Surrogate-model predictions

We ran ML-HSE06 on a complex of Y on the Hf sublattice and an extra Fe atom between lattice sites at nearest-neighbour separation in o-HfO2 in Pca21 and found that its energy lowering upon pairing, Y_Hf(-1) + Fe_i(0) → Y_Hf–Fe_i(-1) is 0.18 eV.